Machine-learning estimates, not calculations

ML-r2SCAN+rVV10 run on Fm-3m Co2MnSi (111) with a C2/m TaAs2 (20-1) overlayer finished: ideal work of separation (W_sep) = 3.08 J m⁻²
ML-r2SCAN+rVV10 run on Pbam Ti9Se2 (100) with a Cmcm BaPd (010) overlayer finished: ideal work of separation (W_sep) = 1.8 J m⁻²
ML-r2SCAN+rVV10 run on P63/mmc Ti2GaC (0001) with a P63/mmc Ho (10-11) overlayer finished: ideal work of separation (W_sep) = 3.15 J m⁻²
ML-r2SCAN+rVV10 run on P6/mmm BaAg5(10-10) on Fm-3m Ni(111) finished: ideal work of separation (W_sep) = 2.33 J m⁻²
ML-r2SCAN+rVV10 run on P63/mmc BaAgP (10-10) with a Fm-3m Cu (111) overlayer (remark: this method failed a lab check: work of separation) finished: ideal work of separation (W_sep) = 1.17 J m⁻²
ML-r2SCAN+rVV10 run on Pm-3m KMgF3 (100) with a P21/c Pd7Se2 (10-1) overlayer (remark: this method failed a lab check: work of separation) finished: ideal work of separation (W_sep) = 0.53 J m⁻²
ML-r2SCAN+rVV10 run on Cmcm SrSn(010) on P-6m2 WC(10-11) finished: ideal work of separation (W_sep) = 1.49 J m⁻²
ML-r2SCAN+rVV10 run on Pm-3m AuZn (111) with a P63/mcm Hf5Si3 (0001) overlayer finished: ideal work of separation (W_sep) = 3.92 J m⁻²
ML-r2SCAN+rVV10 run on Cmcm BaZnOS (110) with a Fm-3m Xe (110) overlayer finished: ideal work of separation (W_sep) = 0.2 J m⁻²
ML-r2SCAN+rVV10 run on P4/nmm PrOBr (001) with a R-3m Ba2NF (10-14) overlayer finished: ideal work of separation (W_sep) = 0.4 J m⁻²
ML-r2SCAN+rVV10 run on R-3m MgCN2 (01-12) with a P-31c Ti3O (10-10) overlayer (remark: this method failed a lab check: work of separation) finished: ideal work of separation (W_sep) = 1.2 J m⁻²
ML-r2SCAN+rVV10 run on V2C (111) (ζ-Fe2N type)/Fe (110) interface (remark: this method has passed no lab check, and failed one on pairs that react) finished: separation work = 4.27 J m⁻²
ML-r2SCAN+rVV10 run on TiC (001) (rock salt type)/Hf (0001) interface (remark: this method has passed no lab check, and failed one on pairs that react) finished: separation work = 3.53 J m⁻²
ML-r2SCAN+rVV10 run on R3c BiAlO3 (11-20) with a Fm-3m HgF2 (110) overlayer finished: ideal work of separation (W_sep) = 1.88 J m⁻²
ML-r2SCAN+rVV10 run on Fm-3m Pt(100) on Fm-3m Co2FeSi(110) finished: ideal work of separation (W_sep) = 4.77 J m⁻²
ML-r2SCAN+rVV10 run on I4/mmm XeF2 (101) with an I41md NbP (001) overlayer (remark: this method failed a lab check: work of separation) finished: ideal work of separation (W_sep) = 4.79 J m⁻²
ML-r2SCAN+rVV10 run on F-43m ZnSe (110) with a Pm-3m NbIr3 (110) overlayer (remark: this method failed a lab check: work of separation) finished: ideal work of separation (W_sep) = 2.42 J m⁻²
ML-r2SCAN+rVV10 run on R-3c AlF3 (0001) with a Pm-3m YbPd (111) overlayer (remark: this method failed a lab check: work of separation) finished: ideal work of separation (W_sep) = 1.64 J m⁻²
ML-r2SCAN+rVV10 run on Pna21 ZnGeN2 (010) with a Pca21 HfO2 (210) overlayer finished: ideal work of separation (W_sep) = 1.94 J m⁻²
ML-r2SCAN+rVV10 run on P63/mmc Hf3Al3C5 (0001) with a P63/mmc Re (10-10) overlayer finished: ideal work of separation (W_sep) = 4.17 J m⁻²
ML-r2SCAN+rVV10 run on Fm-3m Rb2PbCl6 (111) with a P63/mmc Mg (0001) overlayer (remark: this method failed a lab check: work of separation) finished: ideal work of separation (W_sep) = 1.72 J m⁻²
ML-r2SCAN+rVV10 run on Fm-3m Pd (111) with a P63/mmc Zr (10-11) overlayer finished: ideal work of separation (W_sep) = 5.17 J m⁻²
ML-r2SCAN+rVV10 run on Fm-3m ScSb (100) with a P-6m2 MoP (10-11) overlayer finished: ideal work of separation (W_sep) = 2.46 J m⁻²
ML-r2SCAN+rVV10 run on P-31c Ti6O(0001) on P63/mmc Os(10-11) finished: ideal work of separation (W_sep) = 6.89 J m⁻²